Approximate values from a learned model for materials that may not exist (not first-principles results):

Task: estimate the ML-PBEsol + SOC result for CaRuS3 (P63/mmc).
Answer: ρ(300 K) 129 micro-ohm cm

Q: What does ML-PBEsol give for NaLiHo2Ge2 (sodium lithium holmium germanide) (I4mm)?
A: The ρ(300 K) is 76 micro-ohm cm.

Q: What does ML-r2SCAN give for Au2Zn2Sn intermetallic (I4/mmm)?
A: The ρ(300 K) is 15 micro-ohm cm.

Q: What does ML-r2SCAN give for Cu3La intermetallic (Pm-3m)?
A: The ρ(300 K) is 26 micro-ohm cm.

Q: What does ML-r2SCAN give for Zr4CO (I4_1md)?
A: The ρ(300 K) is 51 micro-ohm cm.

Task: estimate the ML-r2SCAN result for Nb4BeC2 (niobium beryllium carbide) (P-3m1).
Answer: ρ(300 K) 36 micro-ohm cm

Task: estimate the ML-r2SCAN result for SrFe2Si2 (I4/mmm).
Answer: ρ(300 K) 49 micro-ohm cm

Task: estimate the ML-r2SCAN result for Na7In21GaBi11 intermetallic (P4).
Answer: ρ(300 K) 108 micro-ohm cm

Q: What does ML-r2SCAN give for BaGaSn intermetallic (P-62m)?
A: The ρ(300 K) is 92 micro-ohm cm.

Task: estimate the ML-PBEsol + SOC result for Hf2Zr2In9B2C8 (I-4m2).
Answer: ρ(300 K) 22 micro-ohm cm

Task: estimate the ML-r2SCAN result for Ga3Pd4 intermetallic (I-43d).
Answer: ρ(300 K) 26 micro-ohm cm

Task: estimate the ML-r2SCAN result for ScIr5 (P6/mmm).
Answer: ρ(300 K) 41 micro-ohm cm

Task: estimate the ML-PBEsol result for LaTh2Si6 (lanthanum thorium silicide) (P6/mmm).
Answer: ρ(300 K) 27 micro-ohm cm

Q: What does ML-r2SCAN give for Ti4GaRu7 intermetallic (Cm)?
A: The ρ(300 K) is 40 micro-ohm cm.

Q: What does ML-PBEsol give for V2Al3N (P-3m1)?
A: The ρ(300 K) is 42 micro-ohm cm.

Q: What does ML-r2SCAN give for BaSrHgSn intermetallic (Amm2)?
A: The ρ(300 K) is 128 micro-ohm cm.

Task: estimate the ML-r2SCAN result for PdAs2 (P63/mmc).
Answer: ρ(300 K) 25 micro-ohm cm

Q: What does ML-PBEsol give for MnNb3Al3W3 (I-42m)?
A: The ρ(300 K) is 68 micro-ohm cm.

Q: What does ML-r2SCAN give for U2Fe4SnPd5 intermetallic (P4/mbm)?
A: The ρ(300 K) is 50 micro-ohm cm.

Q: What does ML-r2SCAN give for HfYTe (P4/nmm)?
A: The ρ(300 K) is 46 micro-ohm cm.

Q: What does ML-r2SCAN give for Ru2CO (C2/c)?
A: The ρ(300 K) is 31 micro-ohm cm.

Task: estimate the ML-PBEsol + SOC result for LaYIn4Au12 (P-6m2).
Answer: ρ(300 K) 28 micro-ohm cm

Task: estimate the ML-PBEsol result for YBeSi (yttrium beryllium silicide) (P6_3/mmc).
Answer: ρ(300 K) 19 micro-ohm cm

Task: estimate the ML-PBEsol result for Nb9Ni3GeF6 (P4/mbm).
Answer: ρ(300 K) 114 micro-ohm cm

Q: What does ML-PBEsol give for Sr3VSb3 (strontium vanadium antimonide) (I-4m2)?
A: The ρ(300 K) is 161 micro-ohm cm.

Task: estimate the ML-PBEsol result for Ag12GaAl3 intermetallic (P4/mmm).
Answer: ρ(300 K) 6 micro-ohm cm

Task: estimate the ML-r2SCAN result for YMg2Ni (Cmcm).
Answer: ρ(300 K) 28 micro-ohm cm

Q: What does ML-PBEsol give for SrLaBi intermetallic (P4/nmm)?
A: The ρ(300 K) is 76 micro-ohm cm.

Q: What does ML-PBEsol + SOC give for TbSnRhAu intermetallic (P-62m)?
A: The ρ(300 K) is 33 micro-ohm cm.

Task: estimate the ML-r2SCAN result for LaMg6Ag2 intermetallic (P4/mmm).
Answer: ρ(300 K) 14 micro-ohm cm

Q: What does ML-r2SCAN give for Lu6In5Ga6Ge2 (lutetium indium gallium germanide) (Ibam)?
A: The ρ(300 K) is 43 micro-ohm cm.

Q: What does ML-r2SCAN give for SrRh2P2 (I4/mmm)?
A: The ρ(300 K) is 42 micro-ohm cm.